Surrogate-model predictions for possibly hypothetical materials:

Calculations on As₁₉Sb₃S₇₈ glass with ML-r2SCAN+rVV10 (remark: a learned potential made the glass) yield a mass density (ρ) of 2.64 g/cm^3.